Estimated by a model fitted to DFT

| Compound | Symmetry | Case | Method | Result |
|---|---|---|---|---|
| InP | - | arsenic–tin complex (AsIn–SnIn) | surrogate HSE | complex binding energy for As_In (q = +2) + Sn_In (q = +1) → (As_In-Sn_In) (q = +3) (positive means attraction) -0.55 eV |
| CaF2 | Fm-3m | sulfur–hydrogen complex (S_F–H_i) | ML-estimated HSE | complex binding energy for neutral pair from neutral constituents (positive means attraction) 4.55 eV |
| alpha-quartz SiO2 | - | calcium–sodium complex (Ca_Si–Na_i) | ML-estimated HSE | complex binding energy for Ca_Si (q = +1) + Na_i (q = +1) → (Ca_Si-Na_i) (q = +2) (positive means attraction) 0.18 eV |
| Si2N2O | Cmc21 | magnesium–zinc complex (MgSi–ZnSi) | ML-HSE | complex binding energy for Mg_Si (q = +1) + Zn_Si (q = 0) → (Mg_Si-Zn_Si) (q = +1) (positive means attraction) 1.24 eV |
| beta-Si3N4 | P63/m | B on Si's site next to La on Si's site | surrogate HSE | complex binding energy for E_F at the CBM (positive means attraction) -0.06 eV |
| bixbyite In2O3 | - | potassium–nickel complex (K_i–Ni_i) | estimated HSE | complex binding energy for K_i (q = +1) + Ni_i (q = +2) → (K_i-Ni_i) (q = +3) (positive means attraction) -0.61 eV |
| C | Fd-3m | silver–germanium complex (AgC–GeC) | ML-HSE | complex binding energy for Ag_C (q = -1) + Ge_C (q = 0) → (Ag_C-Ge_C) (q = -1) (positive means attraction) 1.5 eV |
| CuAu-I ordered InGaAs2 | P-4m2 | Si on As's site next to Y on In's site, an ordered alloy | surrogate HSE | complex binding energy for neutral pair from neutral constituents (positive means attraction) 0.04 eV |
| ceria (CeO2) | Fm-3m | nitrogen–tellurium complex (NO–TeO) | surrogate HSE | complex binding energy for neutral pair from neutral constituents (positive means attraction) 0.76 eV |
| zinc-blende AlAs | F-43m | Zn on Al's site next to Zn on Al's site | ML-HSE | complex binding energy for Zn_Al (q = -1) + Zn_Al (q = -1) + h⁺ → (Zn_Al-Zn_Al) (q = -1) (positive means attraction) -0.09 eV |
| cubic Y2O3 | Ia-3 | Sc on Y's site next to interstitial O | ML-HSE | complex binding energy for neutral pair from neutral constituents (positive means attraction) 0.21 eV |
| InGaZnO4 | P2/m | aluminum–sodium complex (Al_Zn–Na_i), an ordered alloy | surrogate HSE | complex binding energy for neutral pair from neutral constituents (positive means attraction) -0.39 eV |